Within ML-DFT (r2SCAN), Ba1 Nb1 O6 Sb1 in P-31c, trigonal is found to have a Debye temperature of 359 K.